Surrogate-model predictions

According to surrogate r2SCAN+rVV10, I4/mmm In(001) on Pnma NaMgF3(010) (remark: this method failed a lab check: work of separation) has a separation work of 0.29 J/m².
At the surrogate r2SCAN+rVV10 level, hexagonal Tb(10-11) deposited on bcc Cr(100) shows a separation work of 2.74 J/m².
At the surrogate r2SCAN+rVV10 level, tetragonal Mo2B(101) deposited on fcc Au(111) shows a separation work of 3.28 J/m².
At the surrogate r2SCAN+rVV10 level, Hf(0001)/orthorhombic perovskite-structured NaTaO3(001) (remark: this method failed a lab check: a work of adhesion's change between two substrates) shows an ideal work of separation (W_sep) of 2.39 J/m².